Machine-learning estimates, not calculations

{"compound": "AlB₂(101̄2) grown on cubic HfO₂(111)", "method": "surrogate r2SCAN+rVV10", "remark": "this method failed a lab check: work of separation", "W_sep [J m-2]": 1.13}
{"compound": "Cu₆Sn₅(001) grown on Te(101̄0)", "method": "surrogate r2SCAN+rVV10", "remark": "this method failed a lab check: work of separation", "W_sep [J m-2]": 1.02}
{"compound": "Re(101̄0) grown on SnSe(100) [Pnma]", "method": "surrogate r2SCAN+rVV10", "remark": "this method failed a lab check: work of separation", "W_sep [J m-2]": 1.95}
{"compound": "Sr(111)/tungsten carbide-type TaN(101̄0)", "method": "surrogate r2SCAN+rVV10", "remark": "this method has passed no lab check, and failed one on pairs that react", "W_sep [J m-2]": 2.02}
{"compound": "W(110) on Sc-ended ScB2(11−21) (aluminium diboride structure)", "method": "surrogate r2SCAN+rVV10", "remark": "this method has passed no lab check, and failed one on pairs that react", "W_sep [J m-2]": 2.86}
{"compound": "P213 RuSi(100) on Imm2 SrSi6N8(100)", "method": "surrogate r2SCAN+rVV10", "W_sep [J m-2]": 2.58}
{"compound": "Cd(101̄0) grown on tetragonal GeO₂(110)", "method": "surrogate r2SCAN+rVV10", "remark": "this method failed a lab check: work of separation", "W_sep [J m-2]": 0.94}
{"compound": "Ni₃Sn₄(100) grown on NiS(112̄0)", "method": "surrogate r2SCAN+rVV10", "W_sep [J m-2]": 1.99}
{"compound": "R-3m Sb(0001) on P4/mmm PdHg(110)", "method": "surrogate r2SCAN+rVV10", "W_sep [J m-2]": 1.08}
{"compound": "Fdd2 Y3Ge5(011) on Pm-3m BaMoO3(100)", "method": "surrogate r2SCAN+rVV10", "W_sep [J m-2]": 2.36}
{"compound": "Pm-3m HfIr3(111) on I4122 CdAs2(100)", "method": "surrogate r2SCAN+rVV10", "remark": "this method failed a lab check: work of separation", "W_sep [J m-2]": 2.26}
{"compound": "TiAl(101)/4H-type SiC(101̄0)", "method": "surrogate r2SCAN+rVV10", "remark": "this method failed its lab check", "W_sep [J m-2]": 3.25}
{"compound": "P63/mcm Mn5Ge3(10-10) on C2/c Nb2O5(100)", "method": "surrogate r2SCAN+rVV10", "remark": "this method failed a lab check: work of separation", "W_sep [J m-2]": 1.03}
{"compound": "TiN(100) grown on GdTaO₄(010)", "method": "surrogate r2SCAN+rVV10", "remark": "this method failed a lab check: work of separation", "W_sep [J m-2]": 1.07}
{"compound": "BaMg₂P₂(0001) grown on SrZnF₄(112)", "method": "surrogate r2SCAN+rVV10", "W_sep [J m-2]": 0.87}
{"compound": "Fm-3m NdS(100) on Pnma SrRuO3(100)", "method": "surrogate r2SCAN+rVV10", "W_sep [J m-2]": 2.27}
{"compound": "I4/mcm W2B(001) on R-3m Ba2NF(10-14)", "method": "surrogate r2SCAN+rVV10", "remark": "this method failed a lab check: work of separation", "W_sep [J m-2]": 2.09}
{"compound": "AgMg(110)/O-ended PtCoO₂(0001)", "method": "surrogate r2SCAN+rVV10", "remark": "this method has passed no lab check, and failed one on pairs that react", "W_sep [J m-2]": 3.86}
{"compound": "Cu₂CdGeTe₄(110) grown on CsAu(110)", "method": "surrogate r2SCAN+rVV10", "W_sep [J m-2]": 0.78}
{"compound": "V₆C₅(0001) grown on AlTi₄N₃(0001)", "method": "surrogate r2SCAN+rVV10", "W_sep [J m-2]": 6.65}
{"compound": "cubic CdS(110) grown on BaPbO₃(100)", "method": "surrogate r2SCAN+rVV10", "W_sep [J m-2]": 1.24}
{"compound": "La₂O₂Se(0001) grown on Sc₂O₂S(0001)", "method": "surrogate r2SCAN+rVV10", "W_sep [J m-2]": 0.95}
{"compound": "W₅Si₃(101) grown on Co₂Si(001)", "method": "surrogate r2SCAN+rVV10", "W_sep [J m-2]": 4.36}
{"compound": "Pm-3m CoAl(111) on Immm Li2PdO2(011)", "method": "surrogate r2SCAN+rVV10", "remark": "this method failed a lab check: work of separation", "W_sep [J m-2]": 1.56}